Output of a DFT surrogate for materials that may not exist

Formula, Symmetry, Theory, Result
trigonal Ti4Sn2ZrP, "P-3m1, #164", ML-r2SCAN, ε2^inter(1.5 eV) 23
triclinic Ba4Nb2Pb3S3O12, "P-1, #2", ML-r2SCAN, cell volume per atom 18 A^3/atom
monoclinic Zr3Ni2Ge4, "C2/m, #12", ML-r2SCAN, longitudinal speed of sound 5.5 km/s
tetragonal Y2VZnN, "P4/mmm, #123", ML-r2SCAN, Poisson's ratio 0.22
triclinic Sr(PF6)2, "P1, #1", ML-r2SCAN+rVV10 and r2SCAN, unsigned hydrostatic piezo coefficient dh 2.0 pC/N
BaAlPdAg, F-43m, ML-r2SCAN, A^U 0.9
monoclinic Mg2BaTa2O8, "C2/c, #15", ML-r2SCAN+U, C66 39 GPa
monoclinic Sr12Ga21AgRh6, "P2/m, #10", ML-r2SCAN, fraction of daylight transmitted by a 10-nm-thick film 28 %
Mo2MgAu4Zr3, P-4m2, ML-r2SCAN, C11 214 GPa
rhombohedral Mn8Si, "R-3, #148", ML-r2SCAN, cell volume per atom 14 A^3/atom
trigonal W2MoSe4O2, "P3m1, #156", ML-r2SCAN+rVV10 and r2SCAN, intensity of the strongest IR band 461 km/mol
SrLa5Cu6, Cmmm, ML-r2SCAN, solar absorptance at zero transmittance 42 %
SrHgO2, R-3m, ML-r2SCAN+rVV10, mass density 6.6 g/cm³
orthorhombic ScN2B4, "Immm, #71", ML-r2SCAN, solar absorptance at zero transmittance 58 %
Sr3V4Mo3P2O24, P-1, ML-r2SCAN+U and HSE06, double refraction 0.19
orthorhombic MgRh2Au3, "Cmmm, #65", ML-r2SCAN, energy of the lowest plasmon mode 18 eV